Estimated by a model fitted to DFT

P21/c TaON(100) on P-3m1 BaMg2P2(0001) by ML-r²SCAN+rVV10 → separation work 1.03 J/m²
SrMg2N2(0001) (P-3m1)/GeTe(100) (Fm-3m) interface by ML-r²SCAN+rVV10 → separation work 0.9 J/m²
BeS(100) (F-43m)/SnO2(100) (P4_2/mnm) interface by ML-r²SCAN+rVV10 → separation work 2.06 J/m²
NbIr(100) (P4/mmm)/TaIr3(110) (Pm-3m) interface by ML-r²SCAN+rVV10 → separation work 7.17 J/m²
CoSn2(101) (I4/mcm)/SrS(100) (Fm-3m) interface by ML-r²SCAN+rVV10 (remark: this method failed a lab check: work of separation) → separation work 0.46 J/m²
Ag(001) in contact with Re-terminated ReB2(0001) by ML-r²SCAN+rVV10 (remark: this method has passed no lab check, and failed one on pairs that react) → ideal work of separation (W_sep) 3.03 J/m²
LaPt2(110) (Fd-3m)/LaH2(110) (Fm-3m) interface by ML-r²SCAN+rVV10 → separation work 2.25 J/m²
Cs2S3(010) (Cmc2_1)/Sr2TiO4(001) (I4/mmm) interface by ML-r²SCAN+rVV10 → separation work 0.38 J/m²
MoO2(100) (P4_2/mnm)/Hf3Si2(100) (P4/mbm) interface by ML-r²SCAN+rVV10 → separation work 2.88 J/m²
SrSb2O6(10-12) (P-31m)/TlCl(100) (Pm-3m) interface by ML-r²SCAN+rVV10 → separation work 0.45 J/m²
PtIn2(111) (Fm-3m)/V3Sb(111) (Pm-3n) interface by ML-r²SCAN+rVV10 → separation work 2.53 J/m²
LaYO3(100) (Pnma)/MgTi2O5(001) (Cmcm) interface by ML-r²SCAN+rVV10 → separation work 1.37 J/m²
Nb5Te4(110) (I4/m)/GeO2(10-11) (P3_121) interface by ML-r²SCAN+rVV10 (remark: this method failed a lab check: work of separation) → separation work 0.96 J/m²
P63mc CdSe(11-20) on Pm-3m Sr3BiN(110) by ML-r²SCAN+rVV10 → separation work 0.88 J/m²
KZnF3(110) (Pm-3m)/LaFeO3(100) (Pnma) interface by ML-r²SCAN+rVV10 → separation work 1.97 J/m²
Ni3Ge(110) (Pm-3m)/ThN(100) (Fm-3m) interface by ML-r²SCAN+rVV10 → separation work 3.53 J/m²
P213 RuSi(100) on F-43m YPtSb(100) by ML-r²SCAN+rVV10 → separation work 2.74 J/m²
ZrO2(100) (Pca2_1)/4H SiC(11-20) interface by ML-r²SCAN+rVV10 → separation work 3.56 J/m²
Co2MnSn(111) (Fm-3m)/Mo3Ga(111) (Pm-3n) interface by ML-r²SCAN+rVV10 → separation work 5.28 J/m²
BeS(110) (F-43m)/InAs(110) (F-43m) interface by ML-r²SCAN+rVV10 → separation work 0.28 J/m²
YMg(111) (Pm-3m)/CoGe2(110) (Cmce) interface by ML-r²SCAN+rVV10 → separation work 2.86 J/m²
Ti4O5(101) (I4/m)/SrHg(110) (Pm-3m) interface by ML-r²SCAN+rVV10 → separation work 1.74 J/m²
Re(0001) in contact with K-terminated KMgF3(001) by ML-r²SCAN+rVV10 (remark: this method failed a lab check: a work of adhesion's change between two substrates) → ideal work of separation (W_sep) 0.29 J/m²
Ta2Ni(211) (I4/mcm)/CdTe(110) (F-43m) interface by ML-r²SCAN+rVV10 (remark: this method failed a lab check: work of separation) → separation work 1.97 J/m²
ThGe(100) (Fm-3m)/ZrGe2(010) (Cmcm) interface by ML-r²SCAN+rVV10 → separation work 2.23 J/m²
MoP(10-11) (P-6m2)/SrMg2Sb2(0001) (P-3m1) interface by ML-r²SCAN+rVV10 (remark: this method failed a lab check: work of separation) → separation work 1.92 J/m²
Pnma TiSi(110) on P4/nmm InBi(102) by ML-r²SCAN+rVV10 → separation work 1.28 J/m²
WC(10-10) (P-6m2)/GaAs(100) (F-43m) interface by ML-r²SCAN+rVV10 (remark: this method failed a lab check: work of separation) → separation work 2.2 J/m²
HfO2(110) (Fm-3m)/SnTe(110) (Fm-3m) interface by ML-r²SCAN+rVV10 → separation work 0.69 J/m²
AlSb(110) (F-43m)/Bi2OS2(001) (P4/nmm) interface by ML-r²SCAN+rVV10 → separation work 0.36 J/m²
ZrW2(110) (Fd-3m)/TiAl(110) (P4/mmm) interface by ML-r²SCAN+rVV10 → separation work 4.03 J/m²
Ce(001) in contact with Al-terminated V2AlC(0001) by ML-r²SCAN+rVV10 (remark: this method has passed no lab check, and failed one on pairs that react) → ideal work of separation (W_sep) 2.6 J/m²